A fitted model's guesses for real and hypothetical materials (not simulated directly)

- orthorhombic ZnGa4SiSe2S7 in Cmmm: ML-r²SCAN high-frequency dielectric constant ε∞ 5.61
- MgGa2O4 in C2/m: ML-r2SCAN+rVV10 (remark: without LO-TO splitting) highest Γ-point phonon frequency 753 cm-1
- monolayer GaSe on TiN(100): ML-r2SCAN+rVV10 with HSE06 band edges (remark: this method failed a lab check) electron barrier height 0.26 eV
- AlAs/InxAl1−xSb (x = 0.3125) heterojunction (substrate: InP(001)): ML-HSE06 + spin-orbit coupling (remark: this method failed a lab check) VBM of the first layer relative to the second layer -1.08 eV